These calculated values have been blurred a little, so none is exact

Task: estimate the approximate HSE06 result for a complex of carbon at a nitrogen site and a C_N substitution in hexagonal BN.
Answer: binding energy (positive if they attract) (C_N(0) + C_N(+1) → C_N–C_N(+1)) -0.02 eV

Task: estimate the approximate HSE06 result for As on N's site next to Fe on Ga's site in wurtzite GaN (P63mc).
Answer: stabilization energy of the pair in As_N(+1) + Fe_Ga(0) → As_N–Fe_Ga(+1) 0.59 eV